Properties predicted by machine learning for known or invented materials.

When MgPdPt4As in P4/mmm is calculated with ML-r²SCAN, the transverse sound velocity is 2.26 km/s. We ran ML-r²SCAN+rVV10 on Cs4Rb2Cd3Ge3Te12 in Pmma and found that its transverse sound velocity is 1.34 km/s. We ran ML-r²SCAN+rVV10 on C26H22MnP12 in P-1 and found that its transverse sound velocity is 2.25 km/s. When C4Li6Br2O7SSr in P-1 is calculated with ML-r²SCAN+rVV10, the transverse sound velocity is 2.39 km/s. We ran ML-r²SCAN+U on YGaFeBiMo2O9 in C2 and found that its transverse sound velocity is 3.04 km/s. When Pd3Sb8 in R-3 is calculated with ML-r²SCAN+rVV10, the transverse sound velocity is 2.10 km/s. We ran ML-r²SCAN+rVV10 on Li25CaBi9 in P6_3/mcm and found that its transverse sound velocity is 2.25 km/s. We ran ML-r²SCAN on Ga2VAg in P4/mmm and found that its transverse sound velocity is 2.45 km/s. We ran ML-r²SCAN on Be3ZnCr2Pt18 in P4/mmm and found that its transverse sound velocity is 2.28 km/s. When K3YOs2O9 in P-3m1 is calculated with ML-r²SCAN, the transverse sound velocity is 3.56 km/s. When Zr3AgPt2Ga3 in P-62m is calculated with ML-r²SCAN, the transverse sound velocity is 2.47 km/s. We ran ML-r²SCAN+rVV10 on C6H7ZnI2SrO in P-1 and found that its transverse sound velocity is 1.47 km/s. When Bi3AlTi4O14 in R-3m is calculated with ML-r²SCAN+U, the transverse sound velocity is 3.60 km/s. When Y6ScIn2 in C2/m is calculated with ML-r²SCAN, the transverse sound velocity is 2.32 km/s. We ran ML-r²SCAN on Zn2CaReO6 in Fm-3m and found that its transverse sound velocity is 2.80 km/s. When Ba2Pd3P3 in Immm is calculated with ML-r²SCAN, the transverse sound velocity is 2.50 km/s. When La(IO4)3 in P6_3/m is calculated with ML-r²SCAN, the transverse sound velocity is 1.98 km/s. When Dy2Sb9RhO27 in P-1 is calculated with ML-r²SCAN, the transverse sound velocity is 3.56 km/s. When Si2TeSeSO in Pm is calculated with ML-r²SCAN, the transverse sound velocity is 1.82 km/s. We ran ML-r²SCAN+U on Ca4La2Ni3W2O16 in P21/c and found that its transverse sound velocity is 3.44 km/s. When CdF3 in Cm is calculated with ML-r²SCAN+U+rVV10, the transverse sound velocity is 1.53 km/s. We ran ML-r²SCAN on Ge2WAl in Fmm2 and found that its transverse sound velocity is 3.35 km/s. When La4MgRhBi2 in R-3m is calculated with ML-r²SCAN, the transverse sound velocity is 1.70 km/s. We ran ML-r²SCAN on HgF2 in P21/c and found that its transverse sound velocity is 1.35 km/s. When Yb2O2Se in P-3m1 is calculated with ML-r²SCAN, the transverse sound velocity is 2.55 km/s. When CsCu2VS4 in Ama2 is calculated with ML-r²SCAN, the transverse sound velocity is 1.88 km/s. We ran ML-r²SCAN on Th2Bi in I4/mcm and found that its transverse sound velocity is 1.72 km/s. We ran ML-r²SCAN+rVV10 on C16H20V2MgN2O22 in P-1 and found that its transverse sound velocity is 2.56 km/s. When BaNIrTa2 in I-4m2 is calculated with ML-r²SCAN, the transverse sound velocity is 2.20 km/s. When Fe6SbSi in P4/mmm is calculated with ML-r²SCAN, the transverse sound velocity is 2.64 km/s. We ran ML-r²SCAN on Sr4CaPt5 in P4/mmm and found that its transverse sound velocity is 1.69 km/s. We ran ML-r²SCAN on SmMn4C8 in I4/mmm and found that its transverse sound velocity is 4.06 km/s.